Rough figures, taken from calculations and perturbed at random.

Modelling S vacancy in 2H-WS2 (P63/mmc) with approximate HSE06, one finds that the charge-state transition level (0/1-) under the CBM is about 0.1 eV.
When Al-site Zr adjacent to H in an interstitial position in alpha-Al2O3 (R-3c) is treated with approximate HSE06, the charge-state transition level (0/1-) under the CBM is 0.77 eV.
Approximate HSE06 | Si-site Ge adjacent to Cu in an interstitial position in alpha-quartz SiO2 | charge-state transition level (2+/1+) under the CBM | about 6.08 eV
Checked the approximate HSE06 charge-state transition level (2-/3-) under the CBM for Sc on Hf's site next to Si on Hf's site in monoclinic HfO2 (P21/c) (remark: some electrons of Sc_Hf–Si_Hf(-3) may be the host's own) and got 1.19 eV.
We report the approximate HSE06 charge-state transition level (1+/1-) under the CBM for F on O's site next to a vacancy of O in alpha-quartz GeO2 (P3121) as about 1.26 eV.
Using approximate HSE06, we find that the charge-state transition level (1+/0) under the CBM for a Ge monovacancy adjacent to a Si monovacancy in zinc-blende SiGe (F-43m, ordered arrangement of the alloy atoms) (remark: v_Ge–v_Si(0) can rearrange into a lower defect; v_Ge–v_Si can rearrange into a lower defect) is about 1.47 eV.
When Ti-site Al adjacent to O-site F in anatase (TiO2) is treated with approximate HSE06, the charge-state transition level (1+/0) under the CBM is about 2.76 eV.
At the approximate HSE06 level, the charge-state transition level (1+/0) under the CBM for Ga-site Ca adjacent to Ga-site Hf in β-Ga2O3 (C2/m) is about 3.87 eV.
The entry for an Al monovacancy in theta-Al2O3 records the approximate HSE06 charge-state transition level (1-/2-) under the CBM as 4.71 eV.
According to approximate HSE06, the charge-state transition level (5+/4+) under the CBM for O-site N adjacent to Y-site Si in cubic Y2O3 (Ia-3) (remark: N_O–Si_Y(+5) has rearranged away from the named sites; N_O–Si_Y(+5) may not be converged) equals 5.2 eV.
The short answer is that the approximate HSE06 charge-state transition level (1-/2-) under the CBM for B on Mg's site next to Li on Mg's site in MgO (Fm-3m) (remark: at or just beyond a band edge in HSE06) is -0.25 eV.
Within the approximate HSE06 approximation, the charge-state transition level (6+/4+) under the CBM for Ga-site Li adjacent to O-site S in beta-Ga2O3 (remark: Li_Ga–S_O(+6) may not be converged; Li_Ga–S_O(+4) has rearranged away from the named sites) takes the value 3.08 eV.
